Estimates, from a fitted model

ML-estimated band gap [eV]
GeHgSe3 | 1.7
NaSbSeO | 1.8
EuTiNO2 | 1.5
B2Co2O3S2 [#139] | 2.6
Gd4N2O3 | 2.5
GdCd4In0.03B2.97O10 | 3.8
ZnO0.34S0.66 | 3.0
Cs2AgBi0.95Mo0.05Cl6 | 2.6
AgF11KZr2 | 2.7
Li2SrSnSe4 | 2.2
Ag2EuGeSe4 | 1.8
Se0.92Ge0.08S | 2.1
YSb0.8As0.2Pt | 0.17
B2SrTe4 | 1.5
S0.95Se0.05F4 | 5.5
Ge0.99In0.01Se2 | 2.3
K4Te3 | 1.2
H12MnPd2Rb14S16 | 1.8
Ga2GePbS6 | 2.5
Ba4Hf3Pb6S8Se8 | 1.3
CoNaO4Sn | 2.1
Co0.4165Ni0.0735Fe0.483Zr0.027O | 2.3
Ba0.8Ca2.2PN | 1.6
PbTe0.7Se0.3O4 | 3.6
RbS7Sb2V | 1.5
Bi2Cu3F8Se2 | 1.8
ZnS0.28Se0.72 | 2.8
Mg6Mo4N18Sr9 | 2.3
Ca2Al2.88Ga1.12Pb5O18 | 2.7
CeGa4Se8Tl | 2.2
Sr0.0875Cu0.5GePb1.6625S4 | 1.6
Mn0.22Zn0.78GeN2 | 2.8